The (11-21) surface of Sr2IrIn3 (space group P63/mmc) was studied in ML-r2SCAN meta-GGA, where its WF equals 3.2 eV. the In₀.₁₂₅Al₀.₁₈₇₅Ga₀.₆₈₇₅As–GaAs heterointerface, coherently strained to (110)-oriented GaAs was studied in ML-HSE06 + SOC (remark: this method failed a lab check), where its valence band discontinuity ΔE_v (positive if higher in In₀.₁₂₅Al₀.₁₈₇₅Ga₀.₆₈₇₅As) equals 0.0 eV. orthorhombic C9 Ge3 Hf1 Mo6 Sr3 (space group Cmmm, no. 65) was studied in ML-r2SCAN meta-GGA, where its incompressibility equals 143 GPa. Within ML-r2SCAN meta-GGA, the orthorhombic In2 Na1 S4 Ta5(133) surface (space group Fddd, no. 70) is found to have a specific surface energy of 0.8 J/m². Within ML-r2SCAN+rVV10, monolayer MoSi2N4 on Pb(100) is found to have an unrelaxed separation energy per unit area of 0.3 J/m². Within ML-r2SCAN meta-GGA, amorphous Sr56Si33Sc11 oxynitride with 14% N (remark: a learned potential made the glass) is found to have a predicted E_g including tail states of 3.0 eV. A neutral missing O atom (v_O) in tetragonal Ag5 O8 W2 (space group P4̄, no. 81) (O-rich growth conditions) was studied in ML-r2SCAN meta-GGA, where its E_f equals 3.1 eV. The (001) surface of Sr3LaV3O12 (space group Cm) was studied in ML-r2SCAN meta-GGA, where its ionization potential equals 5.8 eV. the AlAs₀.₂₅P₀.₃₁₂₅Sb₀.₄₃₇₅–In₀.₈₁₂₅Ga₀.₁₈₇₅As₀.₁₂₅P₀.₈₇₅ heterointerface, coherently strained to (001)-oriented InP was studied in ML-HSE06 + SOC (remark: this method failed a lab check), where its conduction band discontinuity ΔE_c (positive if higher in In₀.₈₁₂₅Ga₀.₁₈₇₅As₀.₁₂₅P₀.₈₇₅) equals -0.4 eV. Within ML-r2SCAN meta-GGA, Ba2Ga5Au4 (space group Pnma) is found to have a shear modulus of elasticity of 26 GPa. Within ML-r2SCAN meta-GGA, cubic Co1 Hf1 Ti1 Y1 (space group F4̄3m, no. 216) is found to have a heat of formation of 0.0 eV/atom. Within ML-HSE06 hybrid DFT, a missing Cu atom (v_Cu) in tetragonal Al1 Cu2 Te4 Tm1 (space group I4̄, no. 82) (remark: further charges may be stable; 4f levels left out) is found to have a (0/−) acceptor level above the valence band of 0.0 eV.